Surrogate-model predictions

surrogate r2SCAN+rVV10 gives P4/mmm MnGa(001) on Im-3m Mo(111) a work per unit area to separate the interface into two free surfaces of 4.37 J/m².

surrogate r2SCAN+rVV10 predicts that I-42d ZnGeP2(101) on P21/c Sr2B2O5(100) has a work per unit area to separate the interface into two free surfaces of 0.83 J/m².

surrogate r2SCAN+rVV10 gives I4/mmm La2BiO2(103) on P63/mmc WS2(0001) (remark: this method failed a lab check: work of separation) a work per unit area to separate the interface into two free surfaces of 0.63 J/m².

surrogate r2SCAN+rVV10 gives P-3m1 TiTe2(0001) on R-3m RbTmS2(0001) (remark: this method failed a lab check: work of separation) a work per unit area to separate the interface into two free surfaces of 0.28 J/m².

surrogate r2SCAN+rVV10 predicts that Pnma Ca2Si(001) on Fm-3m LiBr(100) has a work per unit area to separate the interface into two free surfaces of 0.55 J/m².

surrogate r2SCAN+rVV10 predicts that a LiPd (10-11) [P-6m2]/molybdenum dioxide (001) [P4_2/mnm] junction has a work per unit area to separate the interface into two free surfaces of 2.28 J/m².

surrogate r2SCAN+rVV10 gives an indium (101) [I4/mmm]/chromium dioxide (101) [P4_2/mnm] junction a work per unit area to separate the interface into two free surfaces of 1.25 J/m².

surrogate r2SCAN+rVV10 predicts that a TiAlN2 (110) [P4/mmm] [rock salt (100)]/indium arsenide (100) [F-43m] junction (remark: this method failed a lab check: work of separation) has a work per unit area to separate the interface into two free surfaces of 1.3 J/m².

surrogate r2SCAN+rVV10 gives P63/mmc Co(10-10) on P42/mnm IrO2(110) a work per unit area to separate the interface into two free surfaces of 2.63 J/m².

surrogate r2SCAN+rVV10 gives the titanium disilicide (001) (C49 type)–CuZn (110) interface (remark: this method has passed no lab check, and failed one on pairs that react) a reversible work per unit area to separate the interface into two free surfaces of 2.56 J/m².

surrogate r2SCAN+rVV10 gives a copper diselenide (001) [Pnnm]/aluminum tetraoxycarbide (110) [Cmc2_1] junction (remark: this method failed a lab check: work of separation) a work per unit area to separate the interface into two free surfaces of 0.51 J/m².

surrogate r2SCAN+rVV10 gives a dirhodium phosphide (111) [Fm-3m]/titanium disilicide (001) [Cmcm] junction a work per unit area to separate the interface into two free surfaces of 3.17 J/m².

surrogate r2SCAN+rVV10 predicts that a ZrIr3 (111) [Pm-3m]/palladium diantimonide (100) [Pa-3] junction has a work per unit area to separate the interface into two free surfaces of 2.57 J/m².

surrogate r2SCAN+rVV10 gives a PdCoO2 (0001) [R-3m]/YGe (001) [Cmcm] junction a work per unit area to separate the interface into two free surfaces of 3.94 J/m².

surrogate r2SCAN+rVV10 gives I4/mcm CoSn2(101) on P63/mmc Er(0001) a work per unit area to separate the interface into two free surfaces of 2.8 J/m².

surrogate r2SCAN+rVV10 gives a zirconium monosilicide (010) [Cmcm]/PdCoO2 (0001) [R-3m] junction a work per unit area to separate the interface into two free surfaces of 4.88 J/m².

surrogate r2SCAN+rVV10 predicts that an Y3Ge5 (010) [Fdd2]/zirconia (001) [P4_2/nmc] junction (remark: this method failed a lab check: work of separation) has a work per unit area to separate the interface into two free surfaces of 1.12 J/m².

surrogate r2SCAN+rVV10 gives a Ni3Sn4 (001) [C2/m]/TmMg (100) [Pm-3m] junction a work per unit area to separate the interface into two free surfaces of 2.85 J/m².

surrogate r2SCAN+rVV10 predicts that a neodymium monoselenide (100) [Fm-3m]/barium orthostannate (001) [I4/mmm] junction (remark: this method failed a lab check: work of separation) has a work per unit area to separate the interface into two free surfaces of 1.23 J/m².

surrogate r2SCAN+rVV10 predicts that I4/mcm CuAl2(101) on I41/a HfGeO4(001) (remark: this method failed a lab check: work of separation) has a work per unit area to separate the interface into two free surfaces of 1.25 J/m².

surrogate r2SCAN+rVV10 predicts that a carbon (111) [Fd-3m]/nickel titanate (0001) [R-3] junction has a work per unit area to separate the interface into two free surfaces of 1.27 J/m².

surrogate r2SCAN+rVV10 predicts that a KNdS2 (10-11) [R-3m]/gallium selenide (0001) [P6_3/mmc] junction has a work per unit area to separate the interface into two free surfaces of 0.18 J/m².

surrogate r2SCAN+rVV10 predicts that P63/mmc TiSe(10-10) on P63/mmc PtSb(10-10) has a work per unit area to separate the interface into two free surfaces of 0.64 J/m².

surrogate r2SCAN+rVV10 predicts that a cadmium diphosphide (100) [Pna2_1]/strontium tungstate (001) [I4_1/a] junction has a work per unit area to separate the interface into two free surfaces of 0.6 J/m².